Surrogate-model predictions

ML-r2SCAN+rVV10 predicts that tetragonal TmOI(001) with an orthorhombic ScAlN2(110) [wurtzite (10-10)] overlayer has a W_sep of 0.4 J/m^2.

ML-r2SCAN+rVV10 gives the AlF3(11−20) (rhombohedral trifluoride type)/Os(0001) interface (remark: this method failed a lab check: a work of adhesion's change between two substrates) a W_sep of 0.4 J/m^2.